AuGaSe3 [R3m] by ML-r2SCAN+rVV10 => bulk modulus 37.5 GPa
ZrPtSi6(110) slab [Fm-3m] by ML-r²SCAN => surface energy 0.88 J/m2
Mg2CuNiAs2(110) slab [P4_2/mnm] by ML-r²SCAN => work function 4.00 eV
Fr6Ca3YInCl16 [P2_1] by ML-r2SCAN+rVV10 => predicted band gap 4.04 eV
HfVSi [P-62m] by ML-r²SCAN => phonon-limited resistivity at 300 K 64 μΩ cm
SnGe2Se2S [Cmc2_1] by ML-G0W0 with spin-orbit coupling => predicted band gap 1.67 eV
Ag(111) [Fm-3m] on top of NaMgAs(001) [P4/nmm] by ML-r2SCAN+rVV10 with HSE06 band edges (remark: this method failed a lab check) => electron barrier 0.77 eV
Ca5Zn4Ag13 [C2/m] by ML-r²SCAN => predicted band gap 0.00 eV
Ni2Pd5Se4 [P21212], (110) surface by ML-r²SCAN => surface energy 0.79 J/m2
Pm-3m TlCl(110) on Fm-3m PbSe(110) by ML-r2SCAN+rVV10 with HSE06 band edges => valence offset (film less substrate) -1.55 eV
CaTl3Hg2F9 [R-3] by ML-r²SCAN => predicted band gap 3.34 eV
Lu3AlO6 [R-3], interstitial H by an ML model of the study of a defect (r2SCAN, against HSE06's band edges) (remark: further charges may be stable) => defect's formation energy in mid-gap, under the growth that favours it 1.44 eV